Estimates, from a fitted model

For each compound: ML-estimated elastic constant C33 [GPa]; ML-estimated energy of formation [eV/atom]; ML-estimated volume per atom [Å³ per atom]
Lu2Sn2B4Pt: 251 -0.61 14.72
aluminium monoselenide: 32.2 -0.98 24.3
selenium disulphide: 60 0.00 25.9
BiRhSeO6: 188 -1.00 12.52
RbNaSO4 (space group P63): 70 -2.09 15.09
Ru0.95Ir0.05O2: 526 -1.07 10.42
InAlO3: 335 -2.68 10.66
Dy0.01Tb0.99: 73 -0.07 32.2
I2Cu: 27.1 -0.23 32.1
Mg0.5Co0.5F2: 163 -3.07 11.41
HoMn6AlGe5: 274 -0.34 14.93
LuK3C3O6: 72 -2.01 15.79
V2Cd: 200 0.08 15.78
Al4Tm2Si2Fe: 189 -0.58 17.47
W5P3: 435 -0.29 14.31